Properties predicted by machine learning for possibly hypothetical materials (not simulated directly).

formula & symmetry & case & theory & remark & result \\
\hline
monoclinic Y₅RbTe₈ & C2/m & - & ML-r²SCAN & - & predicted band gap 1.27 eV \\
amorphous Si77Sr23 oxide & - & - & ML-r2SCAN+rVV10 & a learned potential made the glass & formation energy -3.08 eV/atom \\
Ba2CaGe6O6N6 & R-3 & Ba and Ca on each other's sites, charge: 0 & ML-r²SCAN & - & energy to exchange two nearby atoms 1.41 eV \\
ThS & P4/nmm & - & ML-r²SCAN & - & bulk modulus 112 GPa \\
CaAgAs(101̄0) (P6̄2m) with an InGaAs₂(001) (P4̄m2) [zincblende (100)] overlayer & - & - & ML-r2SCAN+rVV10 & this method failed a lab check & work of separation 1.39 J/m² \\
glassy Si₀.₄₆La₀.₃₃Al₀.₂₁O₁.₅₃N₀.₁₃₃ & - & - & ML-r²SCAN & a learned potential made the glass & predicted gap with tail states 3.82 eV \\
triclinic CsPoO₃H & P1̄ & - & ML-r²SCAN & - & hole mass 3.5 m_e \\
CrCl₃(0001) (R3̄) on top of RbErS₂(101̄4) (R3̄m) & - & - & ML-r2SCAN+rVV10 with HSE06 band edges & 4f levels left out & valence offset (film less substrate) -2.84 eV \\